Rough figures, taken from calculations and perturbed at random

At the approximate HSE06 level, the Ta_Hf substitutional defect paired with Sc at a site normally held by Hf at nearest-neighbour distance in polar orthorhombic HfO2 (space group Pca21) shows a neutral complex dissociation energy of 4.23 eV.